ML estimates for real and hypothetical materials (not calculations)

formula	symmetry	theory	predicted absorption edge offset above E_g [eV]
CsRbNaAs	P-3m1	ML-r2SCAN+rVV10 shifted to the HSE06 gap	0.272
tetragonal Rb3VOF5	No. 107	ML-r2SCAN+U shifted to the HSE06 gap	2.431
CaSc4Pd6S10	I-4	ML-r2SCAN shifted to the HSE06 gap	0.171
tetragonal Ba2TiS4	No. 139	ML-r2SCAN+rVV10 shifted to the HSE06 gap	0.274
orthorhombic GeO (germanium monoxide)	No. 64	ML-r2SCAN+rVV10 shifted to the HSE06 gap	0.298
CaIn2S4	Pnma	ML-r2SCAN shifted to the HSE06 gap	0.243
triclinic C8H7EuO9Se	No. 2	ML-r2SCAN+rVV10 shifted to the HSE06 gap	0.019
monoclinic H10C14N5O3	No. 6	ML-r2SCAN+rVV10 shifted to the HSE06 gap	0.072